{"formula": "Dy16Hf2Mg2PtO", "sg": "P-3m1", "xc": "ML-r2SCAN meta-GGA", "unscreened plasma frequency [eV]": 1.63}
{"formula": "Dy2CaGe2", "sg": "P4/mbm", "xc": "ML-r2SCAN meta-GGA", "unscreened plasma frequency [eV]": 2.17}
{"formula": "NiRuO3(OH)", "sg": "Pm", "xc": "ML-r2SCAN+U", "unscreened plasma frequency [eV]": 1.36}
{"formula": "Ba4AgBi3O12", "sg": "Im-3m", "xc": "ML-r2SCAN meta-GGA", "unscreened plasma frequency [eV]": 1.48}
{"formula": "TiFe2Ni2Pd6Au3", "sg": "I-4m2", "xc": "ML-r2SCAN meta-GGA", "unscreened plasma frequency [eV]": 3.82}
{"formula": "HfTa4As4", "sg": "I4/m", "xc": "ML-r2SCAN meta-GGA", "unscreened plasma frequency [eV]": 2.86}
{"formula": "LaYIr2Be4", "sg": "Pm", "xc": "ML-r2SCAN meta-GGA", "unscreened plasma frequency [eV]": 3.66}
{"formula": "LuRu2Si2", "sg": "I4/mmm", "xc": "ML-r2SCAN meta-GGA", "unscreened plasma frequency [eV]": 4.81}
{"formula": "Cu8Pt2Ge", "sg": "C2/m", "xc": "ML-r2SCAN meta-GGA", "unscreened plasma frequency [eV]": 5.62}
{"formula": "Cu3Co3S8", "sg": "R-3m", "xc": "ML-r2SCAN meta-GGA", "unscreened plasma frequency [eV]": 2.32}
{"formula": "HfMg2Pt", "sg": "Cmcm", "xc": "ML-r2SCAN meta-GGA", "unscreened plasma frequency [eV]": 3.76}
{"formula": "Hf2Ti2Al4PIr9Pt", "sg": "P-6m2", "xc": "ML-r2SCAN meta-GGA", "unscreened plasma frequency [eV]": 2.86}
{"formula": "Y3Rh2Ge2", "sg": "Immm", "xc": "ML-r2SCAN meta-GGA", "unscreened plasma frequency [eV]": 2.90}
{"formula": "Sc8CO4W3", "sg": "R-3m", "xc": "ML-r2SCAN meta-GGA", "unscreened plasma frequency [eV]": 2.72}
{"formula": "Hf2ReIr", "sg": "Fm-3m", "xc": "ML-r2SCAN meta-GGA", "unscreened plasma frequency [eV]": 2.98}
{"formula": "Ba4Zr4Si2RhAu7", "sg": "Cmce", "xc": "ML-r2SCAN meta-GGA", "unscreened plasma frequency [eV]": 2.00}